We used a machine-learned model to estimate what the named method would give for every value below; these are not calculations or measurements. Some random noise has been added.

Surrogate DFT-HSE06 | the O-on-Se substitution directly beside the Be_Mo substitutional defect in 1L-MoSe2 | neutral binding energy (referenced to the two isolated neutral defects, positive if pairing is favoured) | 1.00 eV
Method: surrogate DFT-HSE06; property: pairing energy (neutral pair from neutral constituents, positive means attraction); structure: a complex of vanadium at an interstitial site and Cr at an interstitial site in gallium nitride; value: 2.5 eV.
When the Ba_Si–Cd_Si center in zircon-type ZrSiO₄ is treated with surrogate DFT-HSE06, the E_bind (neutral defects, positive means attraction) is about 0.6 eV.
For the complex binding energy for neutral pair from neutral constituents (energy released on pairing) for vanadium on Al's site next to Y on Al's site in wurtzite AlN (P63mc), the surrogate DFT-HSE06 value is 0.80 eV.
Result for the nearest-neighbour pair of Cl on the S sublattice and an extra B atom on the monolayer in 1L-MoS2, surrogate DFT-HSE06 level, binding energy (cost of moving the two defects far apart, all species neutral): 2.9 eV.
With exchange and correlation described by surrogate DFT-HSE06, the pairing energy for neutral pair from neutral constituents (positive = bound) for the Bi–Cl complex (Bi$_\text{O}$–Cl$_\text{O}$) in monoclinic ZrO$_{2}$ (P2$_{1}$/c) is about 2.7 eV.
For the binding energy E$_b$ for neutral pair from neutral constituents (energy released on pairing) for a F interstitial defect paired with a Li-for-N substitution in sinoite (disilicon dinitride oxide), the surrogate DFT-HSE06 value is 2.9 eV.
Note on a P_O-Fe_Hf pair in HZO (Pc, ordered alloy phase): complex binding energy for neutral defects (isolated defects minus complex) with surrogate DFT-HSE06 is about 4.6 eV.
In surrogate DFT-HSE06, the binding energy (positive if they attract) (between neutral defects) associated with a vacancy of Se next to interstitial Mo in zinc-blende ZnSe (F-43m) is 2.39 eV.
At the surrogate DFT-HSE06 level, the E$_b$ (neutral pair from neutral constituents, positive means attraction) for a complex of interstitial Zn and a Cl-for-N substitution in c-boron nitride is 0.62 eV.
Surrogate DFT-HSE06 | the Sc_i–S_F complex in cubic CaF2 | Eb (positive = bound) for neutral pair from neutral constituents | 6.71 eV
Entry for a vacancy of As next to Ag on Ga's site in CuAu-I ordered InGaAs2 (P-4m2, an ordered alloy): surrogate DFT-HSE06 E_bind (positive means attraction) for neutral defects = 1.49 eV.
If surrogate DFT-HSE06 is used for H_N-Sc_i in GaN (gallium nitride), the resulting binding energy of the complex (> 0 is attractive) for neutral defects is 1.6 eV.
Surrogate DFT-HSE06 puts the association energy (energy released on pairing, with all species neutral) for Ge occupying one Te site adjacent to an added Li atom on top of the layer in 1L-MoTe2 at about 1.83 eV.
For As on Ti's site next to C on O's site in rutile TiO2 (P42/mnm), we find the surrogate DFT-HSE06 binding energy (positive if they attract) (between neutral defects) to be 1.8 eV.
Using surrogate DFT-HSE06, we find that the binding energy E_b for neutral pair from neutral constituents (positive if bound) for a substitutional Na impurity at the Ti site next to a Li interstitial defect in tetragonal STO is about 3.8 eV.
When the Cl–Fe complex (Cl_i–Fe_Be) in bromellite (beryllium oxide) is treated with surrogate DFT-HSE06, the binding energy (positive if they attract) (between neutral defects) is about 5.8 eV.
